Estimated by a model fitted to DFT

surrogate r2SCAN+rVV10 run on hexagonal Hf5Ge3(10-10) deposited on orthorhombic CoAsS(010) (remark: this method failed a lab check: work of separation) finished: W_sep = 3.12 J/m^2
surrogate r2SCAN+rVV10 run on cubic TiC(100) deposited on cubic OsSi(100) (remark: this method failed a lab check: work of separation) finished: W_sep = 3.23 J/m^2